Estimates for ideal, clean interfaces

| Crystal | Functional | Interfacial work of separation [J/m2] |
|---|---|---|
| tetragonal ZnSnSb2(110) with a cubic K2Pt(110) overlayer | ML-estimated r²SCAN+rVV10 | 1.04 |
| hexagonal Nb3Te4(10-10) with a cubic LaPb3(100) overlayer | ML-estimated r²SCAN+rVV10 | 1.18 |